At the ML-r2SCAN+rVV10 level, C8H7Br3N2O3 [P-1, #2] shows an average electron effective mass of 5.7 m_0.
According to ML-r2SCAN+rVV10 with HSE06 band edges, In(101) in contact with LiAlO2(100) (γ-LiAlO2 structure) has an n-SBH of 2.12 eV.
At the ML-r2SCAN with HSE06 band edges level, Gd on Tl's site in TaTlGe10P24Se13 [P-421m] (in the growth that favours it most) (remark: further charges may be stable) shows a ΔH_f (E_F = E_VBM + E_g/2) of 1.47 eV.
According to ML-DFT-r2SCAN, Ba9Sn5Br16 [Pmn21, #31] has a modulus of rigidity of 10.0 GPa.
At the ML-r2SCAN+rVV10 level, Ga0.56Ge0.22Sn0.15Al0.07O1.685 glass (remark: a learned potential made the glass) shows a Young's modulus (Y) of 111 GPa.
At the ML-DFT-r2SCAN level, Mg4RuIr [F-43m, #216] shows a modulus of rigidity of 45.4 GPa.
At the ML-DFT-r2SCAN level, Ta0.68Y0.2La0.12O2.18 glass (remark: a learned potential made the glass) shows a dielectric constant κ (static) of 19.3.
According to ML-DFT-PBEsol, a (201)-oriented diindium trioxide surface [C2/m, #12] has an ionization potential (IP) of 6.60 eV.
According to ML-r2SCAN+D4, Si14Sn21Te40 [P2/m] has a bulk modulus B of 29.7 GPa.
At the ML-DFT-r2SCAN level, amorphous Si81Mo11B8 oxynitride with 53% N (remark: a learned potential made the glass) shows a dielectric constant κ (static) of 7.45.
At the ML-r2SCAN with HSE06's shift level, AlHfLaOxNy glass (Al:Hf:La = 56:34:10, O:N = 85:15) (remark: a learned potential made the glass; this method failed a lab check) shows an estimated Tauc optical gap of 4.64 eV.
At the ML-r2SCAN+rVV10 level, CuZn(110) in contact with IrO2(100) (rutile structure) (remark: this method failed a lab check) shows an interface separation energy of 2.70 J/m^2.
At the ML model of a dielectric-dependent hybrid + SOC level, the PbTiO3/AgTaxNb1−xO3 (x = 0.5) interface, strained to LaGaO3 (001) (remark: this method failed a lab check) shows a VBO (PbTiO3 relative to AgTa0.5Nb0.5O3) of 0.39 eV.
According to ML-r2SCAN with HSE06's shift, ScAlBaOxNy glass (Sc:Al:Ba = 35:35:30, O:N = 54:46) (remark: a learned potential made the glass; this method failed a lab check) has an estimated Tauc optical gap of 3.23 eV.
According to ML-DFT-r2SCAN, MgAl2 [P63/mmc, #194] has an estimated band gap of 0.00 eV.
At the ML-DFT-r2SCAN level, a (0001)-oriented La4Mn3Si6Ru5W2 surface [P-3m1, #164] shows a surface energy γ of 1.46 J/m^2.